Estimated by a model fitted to DFT

Calculations on P63/mmc AuSn(10-11) on P63/mmc ScTe(10-10) with ML-estimated r2SCAN+rVV10 yield a work of separation W_sep of 0.78 J m⁻². With ML-estimated r2SCAN+rVV10, we obtain for the P4₁32 Ta₃Al₂C (110)/Fm3̄m Mg₂Sn (110) interface (remark: this method failed a lab check: work of separation) a work of separation W_sep of 2.14 J m⁻². With ML-estimated r2SCAN+rVV10, we obtain for the P3̄m1 Ti₂O (101̄0)/Fm3̄m HfC (100) interface a work of separation W_sep of 3.35 J m⁻². With ML-estimated r2SCAN+rVV10, we obtain for a RuAl (110)/Al-terminated Nb₂AlC (0001) (211 MAX type) stack (remark: this method has passed no lab check, and failed one on pairs that react) a work of separation W_sep of 4.25 J m⁻².